Machine-learning estimates, not calculations

According to ML-predicted r2SCAN+rVV10, cubic Rb2PtCl6 (110)/half-Heusler NbFeSb (110) has an interface separation energy of 1.4 J m-2. According to ML-predicted r2SCAN+rVV10, Cu(001) on SrO(110) (rock salt structure) (remark: this method failed a lab check: a work of adhesion's change between two substrates) has a work of interfacial separation per unit area of 1.4 J m-2. According to ML-predicted r2SCAN+rVV10, rock-salt NaH (100)/tetragonal K2PdCl4 (001) has an interface separation energy of 0.3 J m-2. At the ML-predicted r2SCAN+rVV10 level, cubic Sr3SnO (110)/MAX-phase Ti2AlN (0001) shows an interface separation energy of 1.4 J m-2. At the ML-predicted r2SCAN+rVV10 level, orthorhombic ThS2 (001)/zircon-type YVO4 (100) shows an interface separation energy of 0.7 J m-2. At the ML-predicted r2SCAN+rVV10 level, rhombohedral PdCoO2 (0001)/fcc Cu (110) shows an interface separation energy of 4.1 J m-2. According to ML-predicted r2SCAN+rVV10, a film of Pd (001) on B-type pentoxide-type Nb2O5 (110) (remark: this method failed a lab check: a work of adhesion's change between two substrates) has a work of interfacial separation per unit area of 1.2 J m-2. According to ML-predicted r2SCAN+rVV10, tetragonal Pt3Ge (112)/hexagonal Hf5Al3N (10-10) has an interface separation energy of 4.7 J m-2. According to ML-predicted r2SCAN+rVV10, I4/mcm CoSn2(110) on I41/amd Mo2N(100) has an interface separation energy of 2.4 J m-2. At the ML-predicted r2SCAN+rVV10 level, δ-Ni2Si (101)/hexagonal Ru (10-10) shows an interface separation energy of 4.9 J m-2. At the ML-predicted r2SCAN+rVV10 level, Pm-3n V3Sn(100) on Pm-3m YbHg(110) shows an interface separation energy of 2.2 J m-2. According to ML-predicted r2SCAN+rVV10, cubic YH2 (111)/δ-ZnCl2 (100) (remark: this method failed a lab check: work of separation) has an interface separation energy of 1.3 J m-2. According to ML-predicted r2SCAN+rVV10, Ce(001) on N-ended Ti3AlN(001) (antiperovskite structure) (remark: this method has passed no lab check, and failed one on pairs that react) has a work of interfacial separation per unit area of 2.3 J m-2. According to ML-predicted r2SCAN+rVV10, a film of Na (110) on N-terminated ε-Fe2N-type Ta2N (−12−11) (remark: this method has passed no lab check, and failed one on pairs that react) has a work of interfacial separation per unit area of 1.1 J m-2. At the ML-predicted r2SCAN+rVV10 level, cubic CuI (110)/hexagonal CdSe (11-20) shows an interface separation energy of 0.2 J m-2. At the ML-predicted r2SCAN+rVV10 level, tetragonal CoPt (100)/fergusonite GdNbO4 (010) (remark: this method failed a lab check: work of separation) shows an interface separation energy of 1.4 J m-2. At the ML-predicted r2SCAN+rVV10 level, hexagonal ScB2 (10-11)/L12 NbIr3 (110) shows an interface separation energy of 4.6 J m-2. At the ML-predicted r2SCAN+rVV10 level, K(110) on CeO2(110) (fluorite structure) (remark: this method failed a lab check: a work of adhesion's change between two substrates) shows a work of interfacial separation per unit area of 0.9 J m-2. At the ML-predicted r2SCAN+rVV10 level, P213 CoSi(111) on Fm-3m HfO2(111) (remark: this method failed a lab check: work of separation) shows an interface separation energy of 1.9 J m-2. At the ML-predicted r2SCAN+rVV10 level, cubic PbS (100)/orthorhombic CaCl2 (100) shows an interface separation energy of 0.4 J m-2. At the ML-predicted r2SCAN+rVV10 level, hexagonal Ti2AlC (0001)/thortveitite-type In2Si2O7 (110) (remark: this method failed a lab check: work of separation) shows an interface separation energy of 3.7 J m-2. At the ML-predicted r2SCAN+rVV10 level, rhombohedral Ca2PI (0001)/orthorhombic Sr2SnS4 (100) shows an interface separation energy of 0.2 J m-2. At the ML-predicted r2SCAN+rVV10 level, C15 PrMg2 (110)/cubic TmAu (100) shows an interface separation energy of 2.5 J m-2. At the ML-predicted r2SCAN+rVV10 level, orthorhombic ScGe (111)/tetragonal AgInS2 (101) (remark: this method failed a lab check: work of separation) shows an interface separation energy of 1.1 J m-2.